Estimates, from a fitted model

Columns: ML-estimated thermal conductivity k [W m⁻¹ K⁻¹]; ML-estimated Debye temperature θ_D [K]; ML-estimated highest phonon frequency [cm⁻¹]
LiY<sub>0.81</sub>Lu<sub>0.19</sub>F<sub>4</sub>: 4.53 410 487
Tl2S3: 0.74 142 386
Ni0.03Be0.97SiN2Nd0.02O0.03: 26.3 1059 1030
Au<sub>6</sub>Ba<sub>3</sub>Ga<sub>4</sub>O<sub>18</sub>: 2.89 260 719
Yb<sub>0.94</sub>Ca<sub>0.06</sub>Mg<sub>2</sub>Bi<sub>2</sub>: 2.48 196 232
NdOSbSe<sub>2</sub>: 1.47 215 414
CsMo<sub>2</sub>O<sub>8</sub>Y (C2/c, #15): 2.47 283 939
BaS<sub>3</sub>Sn: 1.02 269 342
Ga<sub>3</sub>I<sub>3</sub>O<sub>13</sub>Pb<sub>10</sub>: 1.05 177 701
Ba2SrIn2O6: 2.03 318 635
O<sub>12</sub>Rh<sub>5</sub>Sm<sub>3</sub>: 5.5 435 653
AsTe<sub>2</sub>Tl: 0.87 162 155
Li3S7In3Rh3: 1.73 273 414
Zn<sub>0.84</sub>Be<sub>0.04</sub>Mg<sub>0.12</sub>Se<sub>0.85</sub>O<sub>0.15</sub>: 2.45 283 483
Cu<sub>3</sub>O<sub>9</sub>W<sub>2</sub>: 3.10 339 948
K<sub>2</sub>O<sub>6</sub>RuS: 2.14 313 1160